Estimated by a model fitted to DFT

* C (carbon) (Fd-3m, no. 227), In on a lattice site neighboring N on a lattice site: ML-predicted HSE E_bind for Fermi energy at mid-gap (energy released on pairing) 3.36 eV
* 4H-SiC (P63mc), vanadium (V, which isn't a vacancy) on Si's site next to interstitial Co: ML-estimated HSE (remark: shallow levels aren't counted) charge-state transition level (2+/+) referenced to the VBM 0.66 eV
* diamond cubic elemental silicon (Fd-3m, no. 227), Ag on a lattice site neighboring Ge on a lattice site: ML-predicted HSE E_bind for neutral defects (energy released on pairing) 0.11 eV
* BN (boron nitride) (F-43m, no. 216), Ba replacing B neighboring Si replacing B: ML-HSE E_bind for Ba(B)^{-} + Si(B)^{+} → (Ba(B)–Si(B))^{0} (energy released on pairing) 0.75 eV
* hexagonal gallium mononitride, Ca replacing Ga neighboring Re replacing Ga: estimated HSE E_bind for Ca(Ga)^{-} + Re(Ga)^{0} → (Ca(Ga)–Re(Ga))^{-} (energy released on pairing) 0.29 eV
* ordered Hf0.5Zr0.5O2 (Pc, no. 7), B replacing Zr neighboring antisite Zr on the O sublattice, alloy in an ordered configuration: surrogate HSE (remark: shallow levels aren't counted) charge-state transition level (-/2-) referenced to the VBM 4.94 eV
* AlN (aluminium nitride) (P6_3mc, no. 186), Fe hopping between interstitial positions, wurtzite, +3 charge state: estimated HSE migration barrier 2.05 eV
* cubic calcium difluoride, Cr interstitial neighboring a F self-interstitial: estimated HSE E_bind for Cr(i)^{-} + F(i)^{-} → (Cr(i)–F(i))^{2-} (energy released on pairing) -0.3 eV
* sinoite (disilicon dinitride oxide), Ga replacing N neighboring antisite N on the O sublattice: estimated HSE (remark: shallow levels aren't counted) charge-state transition level (+/0) referenced to the VBM 2.22 eV
* rutile GeO2 (P42/mnm), Be on Ge's site next to interstitial Mn: ML-estimated HSE (remark: shallow levels aren't counted) charge-state transition level (2+/+) referenced to the VBM 1.23 eV
* alpha-quartz silicon(IV) oxide (P3_221, no. 154), Ag replacing Si neighboring F replacing O: surrogate HSE (remark: shallow levels aren't counted) charge-state transition level (+/0) referenced to the VBM 0.76 eV
* Y2O3 (Ia-3), N migration by the interstitial mechanism, bixbyite, charge +3: ML-r²SCAN migration barrier 1.34 eV
* diamond-cubic germanium (Fd-3m, no. 227), S on a lattice site neighboring the Ni interstitial: estimated HSE E_bind for S(Ge)^{2+} + Ni(i)^{0} → (S(Ge)–Ni(i))^{2+} (energy released on pairing) 0.1 eV
* MgO (magnesium monoxide) (Fm-3m, no. 225), C replacing O neighboring Ti replacing Mg: ML-HSE E_bind for C(O)^{-} + Ti(Mg)^{+} → (C(O)–Ti(Mg))^{0} (energy released on pairing) 2.5 eV
* β-Si3N4 (P63/m), Li on Si's site next to interstitial K: surrogate HSE E_bind for neutral defects (energy released on pairing) 6.31 eV
* anatase TiO2 (I41/amd), Ca on Ti's site next to interstitial C: surrogate HSE E_bind for Fermi energy at the conduction band edge (energy released on pairing) 0.34 eV
* monoclinic hafnium dioxide, Na replacing Hf neighboring W replacing Hf: ML-HSE E_bind for Fermi energy at mid-gap (energy released on pairing) 1.73 eV
* β-gallia (C2/m, no. 12), Fe replacing Ga neighboring Na replacing Ga: surrogate HSE (remark: shallow levels aren't counted) charge-state transition level (0/-) under the CBM 3.05 eV
* ZrSiO4 (zirconium(IV) silicate) (I4_1/amd, no. 141), Pt hopping between interstitial positions, zircon-type, +2 charge state: ML-estimated r²SCAN migration barrier 1.07 eV
* zincblende indium monophosphide (F-43m, no. 216), As replacing In neighboring the Mn interstitial: ML-HSE E_bind for As(In)^{0} + Mn(i)^{+} → (As(In)–Mn(i))^{+} (energy released on pairing) 0.89 eV
* α-Al2O3 (R-3c), Be on Al's site next to C on Al's site: ML-HSE E_bind for Be(Al)^{+} + C(Al)^{+} → (Be(Al)–C(Al))^{2+} (energy released on pairing) 1.14 eV
* rhombohedral lanthanum aluminum oxide (R-3c, no. 167), Ba replacing Al neighboring the Fe interstitial: ML-predicted HSE (remark: shallow levels aren't counted) charge-state transition level (+/0) under the CBM 2.85 eV
* wurtzite beryllium monoxide (P6_3mc, no. 186), Ta replacing Be neighboring the Na interstitial: estimated HSE E_bind for Ta(Be)^{2+} + Na(i)^{+} → (Ta(Be)–Na(i))^{3+} (energy released on pairing) -1.23 eV
* ZB gallium monoarsenide, antisite As on the Ga sublattice neighboring W replacing Ga: ML-estimated HSE E_bind for Fermi energy at the conduction band edge (energy released on pairing) 0.4 eV
* monoclinic zirconium oxide, Al replacing Zr neighboring Sn replacing Zr: surrogate HSE (remark: shallow levels aren't counted) charge-state transition level (+/0) referenced to the VBM 0.67 eV
* Y3Al5O12 (yttrium aluminium garnet) (Ia-3d, no. 230), Ge hopping between interstitial positions, garnet, neutral: ML-estimated r²SCAN migration barrier 0.6 eV
* hexagonal lanthanum(III) oxide, Fe replacing La neighboring the vanadium interstitial: surrogate HSE (remark: shallow levels aren't counted) charge-state transition level (+/0) referenced to the VBM 3.32 eV
* ZnS (zinc(II) sulfide) (F-43m, no. 216), Zr hopping between interstitial positions, zinc-blende, +1 charge state: ML-predicted HSE migration barrier 1.32 eV
* HfSiO4 (I41/amd), Ge on Hf's site next to a vacancy of O: ML-estimated HSE E_bind for Fermi energy at the valence band edge (energy released on pairing) 0.54 eV
* InGaZnO4 (P2/m), interstitial Be next to interstitial In, an ordered alloy: estimated HSE (remark: shallow levels aren't counted) charge-state transition level (5+/3+) referenced to the VBM 1.91 eV
* WS2 (tungsten(IV) sulfide) (P6_3/mmc, no. 194), Be hopping between interstitial positions, bulk 2H, +2 charge state: surrogate r²SCAN migration barrier 0.59 eV